Surrogate-model predictions

At the estimated r2SCAN+rVV10 level, Ag(111)/ZrIr3(100) shows a separation work of 3.2 J m-2.
According to estimated r2SCAN+rVV10, Mo(110) on SrVO3(110) (cubic perovskite structure) (remark: this method has passed no lab check, and failed one on pairs that react) has an ideal work of separation (W_sep) of 2.3 J m-2.
According to estimated r2SCAN+rVV10, Tm(0001)/TaB(010) has a separation work of 4.1 J m-2.
At the estimated r2SCAN+rVV10 level, Fm-3m Th(111) on Pm-3m ScPt(111) shows a separation work of 3 J m-2.
According to estimated r2SCAN+rVV10, trigonal SiO2(10-10)/LuVO4(110) has a separation work of 2 J m-2.
According to estimated r2SCAN+rVV10, TaNi2(001)/Cu2ZnSiS4(110) (remark: this method failed a lab check: work of separation) has a separation work of 2 J m-2.
At the estimated r2SCAN+rVV10 level, TaIr3(100)/Bi2TeO6(010) (remark: this method failed a lab check: work of separation) shows a separation work of 3.7 J m-2.
According to estimated r2SCAN+rVV10, BaNb4O6(001)/ThGe(100) has a separation work of 2.1 J m-2.
According to estimated r2SCAN+rVV10, Pm-3m VRh3(111) on P63/mmc Pr(0001) has a separation work of 3.5 J m-2.
According to estimated r2SCAN+rVV10, NbB(001)/RbNdS2(10-14) (remark: this method failed a lab check: work of separation) has a separation work of 1.1 J m-2.
According to estimated r2SCAN+rVV10, ZrSiO4(100)/MgH2(110) has a separation work of 1 J m-2.
According to estimated r2SCAN+rVV10, I4/mmm WSi2(001) on P-3m1 Ta2C(0001) has a separation work of 4.9 J m-2.
At the estimated r2SCAN+rVV10 level, HfSi2(010)/Ba2CaWO6(110) (remark: this method failed a lab check: work of separation) shows a separation work of 1.8 J m-2.
At the estimated r2SCAN+rVV10 level, Pm-3m LuMg(100) on Pm-3m YbIn(110) shows a separation work of 2.1 J m-2.
At the estimated r2SCAN+rVV10 level, Fm-3m LaSe(100) on P4/nmm TaMoN(001) shows a separation work of 1.2 J m-2.
According to estimated r2SCAN+rVV10, I4/mcm Fe2B(211) on I-42d ZnGeP2(110) (remark: this method failed a lab check: work of separation) has a separation work of 2.4 J m-2.
At the estimated r2SCAN+rVV10 level, Cu3Sn(001)/Mo2GaC(0001) shows a separation work of 3.7 J m-2.
At the estimated r2SCAN+rVV10 level, Ti6Ge5(010)/Ca(111) shows a separation work of 2 J m-2.
At the estimated r2SCAN+rVV10 level, YH2(110)/TiRu(110) shows a separation work of 2.2 J m-2.
At the estimated r2SCAN+rVV10 level, Pm-3m YAg(110) on Pbcm TlF(001) (remark: this method failed a lab check: work of separation) shows a separation work of 1.9 J m-2.
At the estimated r2SCAN+rVV10 level, rhombohedral LaAlO3(0001)/YAlO3(110) shows a separation work of 4.3 J m-2.
At the estimated r2SCAN+rVV10 level, CoPt(101)/HfB2(11-20) shows a separation work of 3.9 J m-2.
At the estimated r2SCAN+rVV10 level, YP(100)/PdCu3(100) shows a separation work of 2.2 J m-2.
According to estimated r2SCAN+rVV10, TiRe(110)/monoclinic MoTe2(001) has a separation work of 2.2 J m-2.